{"formula": "two-layer Ca(OH)2(H2O) slab", "xc": "ML-r2SCAN+rVV10", "remark": "this method failed a lab check", "interlayer separation energy [J/m²]": 0.580}
{"formula": "InP/Al0.875Ga0.125P0.0625Sb0.9375 heterostructure grown on GaSb(001)", "xc": "ML-HSE06 + spin-orbit coupling", "remark": "this method failed a lab check", "valence band offset ΔEv (positive if lower in the second layer) [eV]": -0.45}
{"formula": "MgCdZn2O4 (101) surface", "sg": "No. 6", "case": "from the bulk band edges", "xc": "ML-HSE06", "valence band maximum below the vacuum level [eV]": 6.56}
{"formula": "Na2PdO3 (10-1) surface", "sg": "No. 12", "case": "from the bulk band edges", "xc": "ML-r2SCAN", "valence band maximum below the vacuum level [eV]": 4.87}
{"formula": "AlGaN2(0001) covered by Cu", "xc": "ML-r2SCAN with HSE06 band edges", "remark": "this method failed a lab check", "Schottky barrier height for electrons [eV]": 1.97}
{"formula": "Na2HgGeS4", "sg": "No. 121", "xc": "ML-HSEsol", "ε_inf": 4.98}
{"formula": "Ga3InO6", "sg": "Cmc21", "case": "O vacancy", "xc": "ML-HSE06", "remark": "further charges may be stable", "(0/+) CTL above the VBM [eV]": 3.13}
{"formula": "Nb2Ir5InB2", "sg": "No. 127", "xc": "ML-r2SCAN", "predicted energy band gap [eV]": 0.00}
{"formula": "6H-SiC(0001) covered by ErSb", "xc": "ML-r2SCAN", "interfacial energy per unit area (γ_int) [J/m²]": 1.76}
{"formula": "amorphous Hf16Te84", "xc": "ML-r2SCAN+rVV10", "remark": "a learned potential made the glass", "tensile modulus [GPa]": 22.7}
{"formula": "monolayer ZrS3 supported on Ru(11-20)", "xc": "ML-r2SCAN+rVV10 with HSE06 band edges", "remark": "this method failed a lab check", "Schottky barrier height for electrons [eV]": 0.15}
{"formula": "SrCu2Ge", "sg": "No. 59", "xc": "ML-r2SCAN", "ΔEf [eV atom⁻¹]": -0.30}
{"formula": "a-Nb–Si–As–Se (45 at.% Nb, 6 at.% Si, 23 at.% As and 26 at.% Se)", "xc": "ML-r2SCAN with HSE06's shift", "remark": "a learned potential made the glass; this method failed a lab check", "predicted optical band gap Eg from the Tauc plot [eV]": 2.21}
{"formula": "MgInCrS4", "sg": "No. 74", "xc": "ML-r2SCAN", "ΔEf [eV atom⁻¹]": -1.13}
{"formula": "ScY2 (21-31) surface", "sg": "No. 180", "xc": "ML-r2SCAN", "specific surface energy [J/m²]": 1.15}
{"formula": "Fe3Rh", "sg": "No. 221", "xc": "ML-r2SCAN, quasi-harmonic to first order", "mean linear thermal expansion coefficient at 300 K from r2SCAN [×10⁻⁶ K⁻¹]": 10.3}